Approximate values: calculated results with some random noise added.

The approximate r2SCAN+rVV10 with HSE06 band edges number for the conduction band step from WS₂ to ZrS₃ of the ZrS₃/WS₂ vdW heterojunction is -1.11 eV.
In the case of WS2 on MoSeS, the conduction band step from MoSeS to WS₂ from approximate r2SCAN+rVV10 with HSE06 band edges is about 0.53 eV.
Property: conduction band step from MoSi₂N₄ to YOBr; system: the YOBr/MoSi₂N₄ vdW heterojunction; approximate r2SCAN+rVV10 with HSE06 band edges value: about 1.91 eV.
When the BN/GaS vdW heterojunction is treated with approximate r2SCAN+rVV10 with HSE06 band edges, the conduction band step from GaS to BN is 2.6 eV.
Next is the phosphorene/BiOBr vdW heterojunction, where approximate r2SCAN+rVV10 with HSE06 band edges puts the conduction band step from BiOBr to phosphorene at about 1.28 eV.
For the In2Se3-tet/MgPSe₃ vdW heterojunction, the approximate r2SCAN+rVV10 with HSE06 band edges conduction band step from MgPSe₃ to In₂Se₃-tet is -0.27 eV.
With exchange and correlation described by approximate r2SCAN+rVV10 with HSE06 band edges, the conduction band step from HfSeS to GaSe for GaSe on HfSeS is about 1.23 eV.
Next is the AlOCl/In2Se3-tet vdW heterojunction, where approximate r2SCAN+rVV10 with HSE06 band edges puts the conduction band step from In₂Se₃-tet to AlOCl at 2.64 eV.
